Crystal & Space group & Functional & Remark & Estimated electronic band gap [eV] \\
\hline
triclinic IrNb9S20 & P-1, #2 & ML-r2SCAN+rVV10 & - & 0.0 \\
hexagonal La12Y8Co4Ag5Rh6 & P6322, #182 & ML-r2SCAN & - & 0.0 \\
monoclinic Y3N2Zn4 & C2/m, #12 & ML-r2SCAN & - & 0.0 \\
IrTiVO6 & P2/c & ML-r2SCAN+U & - & 0.3 \\
monoclinic BaSc2Hf4Se12 & C2/m, #12 & ML-r2SCAN+rVV10 & - & 1.3 \\
orthorhombic Cs2Sm4CuAgS8 & Cmcm, #63 & ML-r2SCAN+rVV10 & 4f levels left out & 1.4 \\
orthorhombic Mo4AsSe2 & Cmcm, #63 & ML-r2SCAN & - & 0.0 \\
monoclinic Hf5ZrN3 & C2/m, #12 & ML-r2SCAN & - & 0.0 \\
monoclinic Ba10Ga11Cu3Sn12Te12 & P21/m, #11 & ML-r2SCAN & - & 0.0 \\
PrAuGa2 & Pbcm & ML-r2SCAN & 4f levels left out & 0.0 \\
tetragonal Sc2Pd4AlSn3 & P-4m2, #115 & ML-r2SCAN & - & 0.0 \\
CuAlBr4 & P-42c & ML-r2SCAN & - & 2.8 \\